Within ML-HSE, ZnNiPt₂O₆ [Cmmm] is found to have an electronic part of the relative permittivity (εel) of 6.71. Within ML-r²SCAN, MgMnGa₂Te₄S [P2₁] is found to have an ε_elec from r2SCAN of 6.97. C7H8O2S2 [P21/c] was studied in ML-r²SCAN, where its ε_elec from r2SCAN equals 3.09. CaZrWO6 [P-31c] was studied in ML-r²SCAN, where its ε_elec from r2SCAN equals 4.14. Within ML-r²SCAN, octalithium silicate [P6₃cm] is found to have an ε_elec from r2SCAN of 2.59. Within ML-PBE0, Pr6Ti3Zn2C3O23 [P2/c] is found to have an electronic part of the relative permittivity (εel) of 3.90. Within ML-r2SCAN and r2SCAN+rVV10, germanium disulphide [R-3m] is found to have an electronic part of the relative permittivity (εel) of 7.41. Within ML-r²SCAN, Ba₂Ca₂AsPF₂ [P2₁] is found to have an ε_elec from r2SCAN of 5.42.